| formula | space group | case | theory | remark | result |
|---|---|---|---|---|---|
| PdCoO2 contact on GaAs(100) | - | - | ML-r2SCAN | - | interface energy per unit area -1.77 J m-2 |
| tetragonal Y2Sr3F12 | P4/mbm, #127 | - | ML-r2SCAN | - | formation enthalpy -3.92 eV atom⁻¹ |
| In23.5Sn9.5Ge3Ba1.9O62.1 glass | - | - | ML-r2SCAN | a learned potential made the glass | zero-frequency dielectric constant 15.0 |
| orthorhombic TlF(001)/orthorhombic MoO3(100) stack | - | - | ML-r²SCAN+rVV10 | this method failed a lab check | ideal work of separation 0.21 J m-2 |
| Cs2CoAs2Se9 | P21 | - | ML-r2SCAN | - | optical dielectric constant calculated with r2SCAN 7.20 |
| cubic Na3SbSe3 (111) | P213, #198 | - | ML-r2SCAN | - | surface energy per unit area 0.33 J m-2 |
| orthorhombic Hf2NiYN4 | Cmcm, #63 | - | ML-r2SCAN | - | bulk modulus K 220 GPa |
| orthorhombic Fe5Mg3 | Fdd2, #43 | - | ML-r2SCAN | - | room-temperature resistivity 35.2 uOhm cm |
| monoclinic Y3SiSe2 (131) | C2/m, #12 | - | ML-r2SCAN | - | workfunction 3.02 eV |
| tetragonal SnMnSiO6 (100) | P42nm, #102 | from the bulk band edges | ML-HSE06 | - | ionization energy 8.96 eV |
| triclinic Sn3Zn3Ba3As2O17 | P-1, #2 | - | ML-r²SCANh | - | electronic contribution to the dielectric constant 3.48 |
| In0.1875Al0.125Ga0.6875As0.875P0.125/Mg0.5625Cd0.4375S heterostructure on Ge(110) | - | - | ML-HSE06 + SOC | this method failed a lab check | VBO (first layer − the second layer) 1.99 eV |
| AgZnPS4 | Pna21 | P migration by the vacancy mechanism, charge: 2, path: the easiest | ML-r²SCAN on a learned potential's paths | - | E_mig 1.33 eV |
| face-centered cubic Ag(100)/cubic Bi4Si3O12(100) | - | - | ML-r²SCAN+rVV10 with HSE06 band edges | this method failed a lab check | Schottky barrier Φ_n 1.91 eV |
| orthorhombic Al2InPd4 | Cmmm, #65 | - | ML-r2SCAN | - | predicted band gap 0.00 eV |
| amorphous S70La30 oxide | - | - | ML-r2SCAN | a learned potential made the glass | energy of formation (E_form) -2.58 eV atom⁻¹ |